Estimates for ideal, clean interfaces

## P6/mmm YbSi2 (11-20)/I4/mmm HfH2 (112) interface
estimated r²SCAN+rVV10 results
interface separation energy: 1.81 J m⁻²

## RhSi (001) (FeSi type) covered by Nb (110)
estimated r²SCAN+rVV10 results
remark: this method has passed no lab check, and failed one on pairs that react
work of interfacial separation per unit area: 3.86 J m⁻²

## P-4m2 CdZnTe2(001) [zincblende (100)] on Fm-3m CaS(100)
estimated r²SCAN+rVV10 results
interface separation energy: 0.47 J m⁻²

## C2/c Cu6Sn5 (100)/Pnma Pd3B (110) interface
estimated r²SCAN+rVV10 results
interface separation energy: 2.6 J m⁻²

## P6/mmm TaB2(0001) on Pnma BaH2(001)
estimated r²SCAN+rVV10 results
remark: this method failed a lab check: work of separation
interface separation energy: 1.25 J m⁻²

## R3m NiS (11-20)/Cmmm Ta5B6 (111) interface
estimated r²SCAN+rVV10 results
interface separation energy: 2.95 J m⁻²

## Cmcm TaB (111)/Fm-3m LaMg3 (111) interface
estimated r²SCAN+rVV10 results
interface separation energy: 2.73 J m⁻²

## Cmcm ScGe (111)/R-3c Ti2O3 (01-12) interface
estimated r²SCAN+rVV10 results
interface separation energy: 1.49 J m⁻²